| Crystal | Symmetry | Case | Theory | Remark | Result |
|---|---|---|---|---|---|
| a-Sb25S62Te13 | - | - | ML-r²SCAN+D3 | a learned potential made the glass | predicted band gap E_g excluding band-tail states 1.19 eV |
| monolayer GaTe on As(01-12) | - | - | ML-r²SCAN+rVV10 | - | unrelaxed W_sep 0.28 J/m2 |
| BiFeGa2O6 | P-3m1 | - | ML-r²SCAN+U | - | conduction-band effective mass 7.0 m₀ |
| amorphous 37.9Ta2O5–52.4SnO2–9.7SrO (mol%) | - | - | ML-r²SCAN+rVV10 | a learned potential made the glass | E_form -2.60 eV atom⁻¹ |
| Au3Bi5Sb | P31m | - | ML-r²SCAN+rVV10 | - | modulus of rigidity 15.6 GPa |
| amorphous Hf69Y18Co10Si3 oxide | - | - | ML-r²SCAN+rVV10 | a learned potential made the glass | mass density (ρ) 8.29 g/cm³ |
| Ca3Pt5Si | Imma | neutral Pt vacancy, Pt-rich | ML-r²SCAN | - | E_f 1.87 eV |
| palladium (001)/ditungsten boride (101) interface | - | - | ML-r²SCAN+rVV10 | this method failed a lab check | work of separation 5.04 J/m2 |
| lead (111)/zirconium carbide (110) interface | - | - | ML-r²SCAN+rVV10 | this method failed a lab check | work of separation 2.29 J/m2 |
| F4H4Li14O12Pt3Th3 | P4/mmm | (001) face | ML-r²SCAN | - | workfunction 3.21 eV |
| a-Bi16Se51Te33 | - | - | ML-r²SCAN with HSE06's shift | a learned potential made the glass; this method failed a lab check | predicted Tauc gap 0.86 eV |
| BaNiO6Te | P312 | - | ML-r²SCAN+U | - | ε(0) 10.8 |
| As15Ca7Ta2Te2V14 | P-3m1 | - | ML-HSE | - | predicted bandgap energy 0.00 eV |
| amorphous Al90Ni10 oxynitride with 39% N | - | - | ML-r²SCAN with HSE06's shift | a learned potential made the glass; this method failed a lab check | predicted Tauc gap 3.87 eV |
| amorphous As54Te25Se21 | - | - | ML-r²SCAN | a learned potential made the glass | static dielectric constant 17.3 |
| largely disordered Tl3Ta on amorphous SiO2 | - | - | ML-r²SCAN | a learned potential made the glass; this method failed a lab check | WF_eff 3.79 eV |